Machine-learning estimates, not calculations

Within surrogate r²SCAN+rVV10, the I41md NbAs(001)/Fm-3m Rh(111) interface is found to have an ideal work of separation of 5.6 J/m². Within surrogate r²SCAN+rVV10, the Pm-3m TmIn3(110)/Fd-3m La2Hf2O7(110) interface (remark: this method failed a lab check: work of separation) is found to have an ideal work of separation of 1 J/m².